Neural-network predictions for real and hypothetical materials (not first-principles results)

Q: What does ML-r²SCAN give for Na3POSe3 (Cmc21)?
A: The electron polaron effective mass is 0.74 m₀.

Task: estimate the ML-r²SCAN result for triclinic LaPrCdSiSe2S2 (#2).
Answer: electron polaron effective mass 1.01 m₀